- (MgO)$_{0.72}$(ZrO$_2$)$_{0.28}$ glass: ML-r2SCAN with HSE06's shift (remark: a learned potential made the glass; this method failed a lab check) estimated Tauc gap 5.2 eV
- monoclinic Pb$_{15}$MgS$_{32}$ (11-2) in C2: ML-r2SCAN surface energy 0.3 J/m2